Estimated by a model fitted to DFT

ML-estimated r2SCAN+rVV10 run on titanium trialuminide (101) on magnesium bismuthate (100) (remark: this method failed a lab check: work of separation) finished: work of separation = 5.59 J/m²
ML-estimated r2SCAN+rVV10 run on Pnma PtGe(001) on C2/m Sr2Ru3O10(10-1) finished: work of separation = 2.07 J/m²
ML-estimated r2SCAN+rVV10 run on aluminum(110) on silver copper sulfide (001) (remark: this method failed a lab check: work of separation) finished: work of separation = 1.94 J/m²
ML-estimated r2SCAN+rVV10 run on P4mm BaTiO3(100) on Fm-3m LiCl(100) finished: work of separation = 0.49 J/m²
ML-estimated r2SCAN+rVV10 run on P63/mmc Hf(0001) on Cmcm KCuO2(110) (remark: this method failed a lab check: work of separation) finished: work of separation = 5.97 J/m²
ML-estimated r2SCAN+rVV10 run on diiron boride (211) on tantalum trisulfide (10-2) finished: work of separation = 1.55 J/m²
ML-estimated r2SCAN+rVV10 run on iron(111) on tantalum nitride (10-10) (P-62m) finished: work of separation = 3.92 J/m²
ML-estimated r2SCAN+rVV10 run on calcium titanate (100) (orthorhombic perovskite structure) with a silver(111) overlayer (remark: this method failed a lab check: a work of adhesion's change between two substrates) finished: work of separation = 0.7 J/m²
ML-estimated r2SCAN+rVV10 run on iron(100) on sodium hydride (100) (remark: this method failed a lab check: work of separation) finished: work of separation = 1.22 J/m²
ML-estimated r2SCAN+rVV10 run on F-43m AlP(100) on Fm-3m LiCl(100) finished: work of separation = 0.47 J/m²
ML-estimated r2SCAN+rVV10 run on dimolybdenum nitride (001) on hexagonal molybdenum disulfide (0001) (remark: this method failed a lab check: work of separation) finished: work of separation = 1.21 J/m²
ML-estimated r2SCAN+rVV10 run on P21/m Ta2Se3(10-1) on Pm-3m Ca3SnO(110) (remark: this method failed a lab check: work of separation) finished: work of separation = 0.91 J/m²